Estimated by a model fitted to DFT

P4mm BaTiO3(100) on P4/nmm BaHfN2(001) was studied in ML-predicted r2SCAN+rVV10, where its work of interfacial separation equals 3.07 J m-2.